Machine-learning estimates, not calculations

HfH2(112) (I4/mmm) on a Nb5B6(010) (Cmmm) substrate | ML-r2SCAN+rVV10 | work per unit area to separate the interface into two free surfaces 4.1 J m-2
Fm-3m ThSe(100) on R3m KNO3(11-20) | ML-r2SCAN+rVV10 (remark: this method failed a lab check: work of separation) | work per unit area to separate the interface into two free surfaces 1.09 J m-2
TiB(001) (Pnma) on an YN(100) (Fm-3m) substrate | ML-r2SCAN+rVV10 (remark: this method failed a lab check: work of separation) | work per unit area to separate the interface into two free surfaces 1.87 J m-2
ZnCN2(100) (I-42d) on a GeTe(100) (Fm-3m) substrate | ML-r2SCAN+rVV10 | work per unit area to separate the interface into two free surfaces 0.35 J m-2
VN(100) (Fm-3m) on a ZrTe3(001) (P21/m) substrate | ML-r2SCAN+rVV10 | work per unit area to separate the interface into two free surfaces 0.76 J m-2
Ni2In3(01-11) (P-3m1) on a Ba2ZnAs2(010) (Ibam) substrate | ML-r2SCAN+rVV10 (remark: this method failed a lab check: work of separation) | work per unit area to separate the interface into two free surfaces 0.88 J m-2
film of CuZn(110) on In2O3(0001) (corundum structure) | ML-r2SCAN+rVV10 (remark: this method failed a lab check: a work of adhesion's change between two substrates) | reversible work per unit area to separate the interface into two free surfaces 1.56 J m-2
Pnma GeS(100) on P63mc CdSe(10-10) | ML-r2SCAN+rVV10 | work per unit area to separate the interface into two free surfaces 0.42 J m-2
MoTe2(0001) (P63/mmc) on a CaCd2Sb2(0001) (P-3m1) substrate | ML-r2SCAN+rVV10 | work per unit area to separate the interface into two free surfaces 0.37 J m-2
Ir2P(111) (Fm-3m) on a Mo3Si(111) (Pm-3n) substrate | ML-r2SCAN+rVV10 | work per unit area to separate the interface into two free surfaces 5.09 J m-2
ZrB12(110) (Fm-3m) on a HfW2(100) (Fd-3m) substrate | ML-r2SCAN+rVV10 | work per unit area to separate the interface into two free surfaces 5.37 J m-2
V(100) (Im-3m) on an InAs(100) (F-43m) substrate | ML-r2SCAN+rVV10 (remark: this method failed a lab check: work of separation) | work per unit area to separate the interface into two free surfaces 3.4 J m-2
HoRh(100) (Pm-3m) on a TiSi(110) (Pnma) substrate | ML-r2SCAN+rVV10 | work per unit area to separate the interface into two free surfaces 4.11 J m-2
Ge4As2Te7(0001) (R-3m) on a BN(0001) (P63/mmc) substrate | ML-r2SCAN+rVV10 | work per unit area to separate the interface into two free surfaces 0.27 J m-2
CrSb(0001) (P63/mmc) on a Zr5Ge3(0001) (P63/mcm) substrate | ML-r2SCAN+rVV10 | work per unit area to separate the interface into two free surfaces 3.1 J m-2
SrSn(010) (Cmcm) on an ErMg(100) (Pm-3m) substrate | ML-r2SCAN+rVV10 | work per unit area to separate the interface into two free surfaces 1.12 J m-2
P6222 NbGe2(10-10) on C2/m ZnV2O6(001) | ML-r2SCAN+rVV10 (remark: this method failed a lab check: work of separation) | work per unit area to separate the interface into two free surfaces 1.7 J m-2
film of Zr(0001) on Cu2O(111) (cuprite type) | ML-r2SCAN+rVV10 (remark: this method failed a lab check: a work of adhesion's change between two substrates) | reversible work per unit area to separate the interface into two free surfaces 4.49 J m-2
GaSb(110) (F-43m) on a RbTbSe2(10-14) (R-3m) substrate | ML-r2SCAN+rVV10 | work per unit area to separate the interface into two free surfaces 0.38 J m-2
Ta(110) on BeAl2O4(100) (olivine structure) | ML-r2SCAN+rVV10 (remark: this method failed a lab check: a work of adhesion's change between two substrates) | reversible work per unit area to separate the interface into two free surfaces 2.01 J m-2
film of La(001) on ZrO2(210) (polar orthorhombic hafnia structure) | ML-r2SCAN+rVV10 (remark: this method failed a lab check: a work of adhesion's change between two substrates) | reversible work per unit area to separate the interface into two free surfaces 1.66 J m-2
Os(0001) (P63/mmc) on a Sb2Te2Se(0001) (R-3m) substrate | ML-r2SCAN+rVV10 (remark: this method failed a lab check: work of separation) | work per unit area to separate the interface into two free surfaces 1.52 J m-2
I41/amd YSi2(001) on Immm LiC(101) | ML-r2SCAN+rVV10 (remark: this method failed a lab check: work of separation) | work per unit area to separate the interface into two free surfaces 0.47 J m-2
Au(100) (Fm-3m) on a K2Pt(111) (Fm-3m) substrate | ML-r2SCAN+rVV10 (remark: this method failed a lab check: work of separation) | work per unit area to separate the interface into two free surfaces 1.07 J m-2
P6/mmm MgB2(10-11) on P212121 ZnO2H2(010) | ML-r2SCAN+rVV10 (remark: this method failed a lab check: work of separation) | work per unit area to separate the interface into two free surfaces 1.64 J m-2
Ru7B3(0001) (P63mc) on a K2O(111) (Fm-3m) substrate | ML-r2SCAN+rVV10 (remark: this method failed a lab check: work of separation) | work per unit area to separate the interface into two free surfaces 0.84 J m-2
Hf5Ge3(10-10) (P63/mcm) on a CaF2(110) (Fm-3m) substrate | ML-r2SCAN+rVV10 (remark: this method failed a lab check: work of separation) | work per unit area to separate the interface into two free surfaces 1.33 J m-2
V3Sb(100) (Pm-3n) on a Ta2C(10-10) (P-3m1) substrate | ML-r2SCAN+rVV10 | work per unit area to separate the interface into two free surfaces 5.49 J m-2
P-6m2 ZrTe(10-11) on I4/mmm Sr4As2O(001) | ML-r2SCAN+rVV10 (remark: this method failed a lab check: work of separation) | work per unit area to separate the interface into two free surfaces 1.3 J m-2
CdCl2(0001) (R-3m) on an AlAs(111)B (F-43m) substrate | ML-r2SCAN+rVV10 | work per unit area to separate the interface into two free surfaces 0.43 J m-2
Ti3InN(100) (Pm-3m) on a SrMg(111) (Pm-3m) substrate | ML-r2SCAN+rVV10 | work per unit area to separate the interface into two free surfaces 1.85 J m-2
SrMg(110) (Pm-3m) on a WSi2(001) (I4/mmm) substrate | ML-r2SCAN+rVV10 | work per unit area to separate the interface into two free surfaces 2.42 J m-2